Crystal; Space group; Case; Method; Specific surface energy [J/m^2]
cubic LiTaCoIn (110) surface; No. 216; -; ML-r2SCAN+rVV10; 2.25
triclinic C₁₂H₁₄O₁₆Pb₃ (001) surface; No. 2; -; ML-r2SCAN+rVV10; 0.28
Gd2TeO6; P42/mnm; (211) surface; ML-r²SCAN; 1.25
TiIr3; Pmmn; (100) surface; ML-r²SCAN; 2.61
orthorhombic LaTiSb₃ (211) surface; No. 57; -; ML-r2SCAN+rVV10; 0.99
tetragonal Ca₃Ge (120) surface; No. 86; -; ML-GGA-PBEsol; 0.65
monoclinic ScNbO₄ (scandium niobate); No. 13; (11-1) surface plane; ML-r²SCAN; 1.06
KBe2B3O7; C2/c; (20-1) surface; ML-r²SCAN; 0.59
CaHfO3; Pnma; (010) surface; ML-r2SCAN+rVV10; 1.57
tetragonal Ni₁₂SiSb₃ (210) surface; No. 123; -; ML-r²SCAN; 1.60
MoCo4Si3; C2/m; (211) surface; ML-r²SCAN; 2.26
tetragonal Y₄TaAs₄ (110) surface; No. 129; -; ML-r²SCAN; 0.89
B3AsO6; Cc; (010) surface; ML-r2SCAN+rVV10; 0.34
ScPdGa2; Cmcm; (010) surface; ML-r²SCAN; 1.31
hexagonal MgTi₂C (10-12) surface; No. 194; -; ML-r²SCAN; 1.76
CsZnAlSb2; Pnma; (010) surface; ML-r2SCAN+rVV10; 0.41